Surrogate-model predictions

When the vacancy-K pair (V_Si–K_i) in zinc-blende Si0.5Ge0.5 (ordered arrangement of the alloy atoms) is calculated with surrogate DFT-HSE06, the pairing energy (energy released on pairing) for V_Si^- + K_i^+ -> (V_Si–K_i)^0 is 0.87 eV.
We ran ML-DFT-HSE06 on the Be-I pair (BeZn–ITe) in zinc-blende ZnTe and found that its pairing energy (energy released on pairing) for Be_Zn^0 + I_Te^+ -> (Be_Zn–I_Te)^+ is 0.09 eV.
We ran ML-DFT-HSE06 on a vacancy of O next to interstitial Cu in rutile TiO2 (P42/mnm) (remark: shallow levels aren't counted) and found that its (+/3+) level relative to the valence band maximum is 2.86 eV.
We ran ML-predicted DFT-HSE06 on the vacancy-N pair (V_B–N_i) in c-boron arsenide and found that its pairing energy (energy released on pairing) for V_B^0 + N_i^- -> (V_B–N_i)^- is 2.23 eV.
We ran ML-estimated DFT-HSE06 on Al on C's site next to interstitial Ni in C (Fd-3m) and found that its pairing energy (energy released on pairing) for neutral pair from neutral constituents is 3.29 eV.
We ran surrogate DFT-HSE06 on Au hopping between interstitial positions in diamond-cubic silicon (Fd-3m, cubic) (-1 charge state) and found that its migration barrier is 0.76 eV.
When interstitial Li next to interstitial O in diamond-cubic Ge (Fd-3m) is calculated with ML-estimated DFT-HSE06, the pairing energy (energy released on pairing) for neutral pair from neutral constituents is 0.38 eV.
When interstitial Ga next to interstitial O in β-Ga2O3 (C2/m) is calculated with ML-DFT-HSE06, the pairing energy (energy released on pairing) for Ga_i^3+ + O_i^2- -> (Ga_i–O_i)^+ is 3.6 eV.
When Cl hopping between interstitial positions in rock-salt magnesium oxide (Fm-3m, cubic) (+1 charge state) is calculated with ML-estimated DFT-r2SCAN, the migration barrier is 1.43 eV.
When In on P's site next to interstitial F in zinc-blende InP (F-43m) is calculated with ML-DFT-HSE06, the pairing energy (energy released on pairing) for In_P^+ + F_i^+ -> (In_P–F_i)^2+ is 0.76 eV.
When the Li-N pair (Li_Zn–N_i) in zincite (zinc oxide) is calculated with ML-predicted DFT-HSE06, the pairing energy (energy released on pairing) for Li_Zn^- + N_i^0 -> (Li_Zn–N_i)^- is 0.54 eV.
When the B-Sr pair (BZr–SrZr) in monoclinic zirconium dioxide (P2_1/c, monoclinic) is calculated with ML-predicted DFT-HSE06, the pairing energy (energy released on pairing) for Fermi level at the host's own trapped hole's level is 0.67 eV.
When the Nb-W pair (NbIn–WIn) in c-indium(III) oxide is calculated with ML-predicted DFT-HSE06, the pairing energy (energy released on pairing) for neutral pair from neutral constituents is -0.79 eV.
We ran ML-predicted DFT-HSE06 on Ti migration by the vacancy mechanism in GaSb (F-43m) (zinc-blende, on Ga's site, paired with a vacancy of Ga, charge +2) and found that its migration barrier is 1.74 eV.
When a K-for-Al substitution neighboring interstitial vanadium in α-aluminum oxide is calculated with estimated DFT-HSE06, the pairing energy (energy released on pairing) for K_Al^2- + vanadium_i^- -> (K_Al–vanadium_i)^3- is -0.16 eV.
We ran ML-estimated DFT-HSE06 on the C-Li pair (C_Si–Li_i) in β-silicon nitride and found that its pairing energy (energy released on pairing) for C_Si^2- + Li_i^- -> (C_Si–Li_i)^3- is 2.92 eV.